1. Zr4Tl8Br5Cl15F4 [I4mm], (110) surface, from the bulk band edges: ML-r²SCAN+rVV10 VBM depth below vacuum 7.1 eV
2. 1L gallium(II) sulfide/copper (100) interface: ML-r²SCAN+rVV10 unrelaxed separation energy per unit area 0.7 J/m^2
3. triclinic In<sub>4</sub>Sn<sub>3</sub>O<sub>12</sub> (100) deposited on rhombohedral KLaO<sub>2</sub> (10-14), coincidence cell 3: ML-r²SCAN+rVV10 with HSE06 band edges band offset VBM(In<sub>4</sub>Sn<sub>3</sub>O<sub>12</sub>) − VBM(KLaO<sub>2</sub>) -1.1 eV
4. CuBSe2 [I-42d], Li on Se's site: ML-r²SCAN with HSE06 band edges (remark: further charges may be stable) acceptor level (-1/0) above E<sub>v</sub> 1.0 eV
5. PtFe<sub>6</sub>Ga<sub>6</sub> [No. 71]: ML-r2SCAN mean linear CTE at 300 K 13 ×10⁻⁶ K⁻¹
6. tetragonal TaRu (101) on top of cubic gallium antimonide (100): ML-r²SCAN+rVV10 with HSE06 band edges (remark: this method failed a lab check) n-type barrier height 0.6 eV
7. BTON(103) slab [No. 140]: ML-r2SCAN γ<sub>surf</sub> 1.2 J/m^2
8. In0.5625Al0.4375As0.125P0.875/AlAs0.625Sb0.375 on GaAs(001): ML-HSE06 + SOC (remark: this method failed a lab check) band offset VBM(In<sub>0.5625</sub>Al<sub>0.4375</sub>As<sub>0.125</sub>P<sub>0.875</sub>) − VBM(AlAs<sub>0.625</sub>Sb<sub>0.375</sub>) -0.8 eV
9. cubic NdPt<sub>2</sub> (110) on top of cubic magnesium aluminate (110): ML-r²SCAN+rVV10 with HSE06 band edges (remark: this method failed a lab check; 4f levels left out) n-type barrier height 3.2 eV
10. Cd<sub>3</sub>TeSe<sub>2</sub>(010) slab [No. 36]: ML-r²SCAN+rVV10 γ<sub>surf</sub> 0.4 J/m^2
11. Hf<sub>6</sub>Ta<sub>2</sub>Ti<sub>3</sub>Zn<sub>2</sub>P<sub>3</sub>Pd<sub>4</sub> [No. 63]: ML-r2SCAN unscreened plasma frequency 2.4 eV
12. Ba2Ra2ZnNiW2O12 [C2/c]: ML-HSE06 high-frequency relative permittivity 4.3
13. two-layer AlBr<sub>3</sub>: ML-r²SCAN+rVV10 (remark: this method failed a lab check) work of separation 0.17 J/m^2
14. Sc<sub>5</sub>Al<sub>9</sub>GeC<sub>4</sub> [No. 65]: ML-r2SCAN K<sub>0</sub> 115 GPa
15. BiYO3/KTa0.75Nb0.25O3 on LaScO3(001): an ML model of a dielectric-dependent hybrid + SOC (remark: this method failed a lab check) band offset CBM(KTa<sub>0.75</sub>Nb<sub>0.25</sub>O<sub>3</sub>) − CBM(BiYO<sub>3</sub>) -1.2 eV
16. Mg<sub>3</sub>Ag<sub>2</sub>(101) slab [No. 139]: ML-r²SCAN+rVV10 γ<sub>surf</sub> 1.2 J/m^2